Ga5Al3K6Cs2Te16 (R3c) by ML-r2SCAN+rVV10 shifted to the HSE06 gap → estimated onset above band gap 0.161 eV
Sn(100) [I4_1/amd]/Ru(10-11) [P6_3/mmc] interface by ML-r2SCAN+rVV10 → contact potential -0.94 eV
ordered Mg0.25Cd0.75Se (I-42m) by ML-GW (G₀W₀@r2SCAN) → estimated least direct gap with spin-orbit coupling 2.35 eV
Bi3As (R-3m) by ML-r2SCAN+rVV10 → states at Fermi level 0.128 per eV per atom